{"formula": "tetragonal CoPt5Bi", "sg": "P4/mmm", "xc": "ML-DFT-r2SCAN", "plasma frequency [eV]": 3.83}
{"formula": "Sr2Co6GeB", "sg": "R-3m", "xc": "ML-DFT-r2SCAN", "plasma frequency [eV]": 1.85}
{"formula": "Ca3Al3Sn8", "sg": "R-3", "xc": "ML-DFT-r2SCAN", "plasma frequency [eV]": 3.57}
{"formula": "tetragonal La4Co3Al16", "sg": "P4/mmm", "xc": "ML-DFT-r2SCAN", "plasma frequency [eV]": 2.36}
{"formula": "hexagonal ordered Zr2.5Ti0.5N", "sg": "P-6m2", "xc": "ML-DFT-r2SCAN", "plasma frequency [eV]": 2.49}
{"formula": "HfCo4Ni", "sg": "Pmma", "xc": "ML-DFT-r2SCAN", "plasma frequency [eV]": 3.37}
{"formula": "tetragonal CaCu5Mn", "sg": "P4/mmm", "xc": "ML-DFT-r2SCAN", "plasma frequency [eV]": 4.54}
{"formula": "MgMn2", "sg": "P63/mmc", "xc": "ML-DFT-r2SCAN", "plasma frequency [eV]": 2.00}